ML-r2SCAN+rVV10 with HSE06 band edges predicts that the TiSi(210) [Pnma]/RbSmSe$_2$(10-14) [R-3m] interface, lattice match 2 (remark: this method failed a lab check; 4f levels left out) has an electron barrier of 0.83 eV.

ML-r²SCAN gives Ca$_5$Be$_2$Cu$_{10}$Ge$_3$S$_{20}$ (space group I-42m, tetragonal) an electron effective mass of 0.58 m_e.

ML-r²SCAN predicts that the (131) surface of Pt3Cd (space group Cmmm) has a work function of 5.02 eV.

ML-r²SCAN predicts that Sc2HfN (space group Immm) has a shear modulus of 71 GPa.

ML-HSE06+SOC gives the interface of AlGaN (Al fraction 0.625) with InAlN (In fraction 0.125) (substrate: In$_{0.0625}$Al$_{0.9375}$N(0001)) (remark: this method failed a lab check) a hole barrier from the first layer into the second of -0.04 eV.

ML-r²SCAN gives the β-Ga$_2$O$_3$(001)–Mo$_3$Ge interface an interface energy of 1.68 J/m².

ML-r²SCAN gives Fe$_4$Co$_3$Si (space group R-3m, rhombohedral) an estimated band gap of 0.00 eV.

ML-r²SCAN gives CsKRhF6 (space group P312) an electronic permittivity of 2.24.

ML-r²SCAN predicts that CaMnHf2Se6 (space group R3) has a formation energy of -1.52 eV/atom.

ML-HSE06+SOC gives the interface of AlP with In$_{0.125}$Al$_{0.1875}$Ga$_{0.6875}$As (substrate: InP(001)) (remark: this method failed a lab check) a hole barrier from the first layer into the second of -0.65 eV.

ML-r2SCAN+rVV10 predicts that BaAu$_2$Te$_2$S$_6$ (space group P-1, triclinic) has a shear modulus of 7.7 GPa.

ML-r2SCAN+rVV10 gives monolayer MoTe$_2$ supported on Pt(100) a unrelaxed work of separation of 1.73 J/m².